ML estimates (not calculations).

With ML-r2SCAN, we obtain for monoclinic La4PdMg (space group C2/c) a formation energy of -0.3 eV per atom.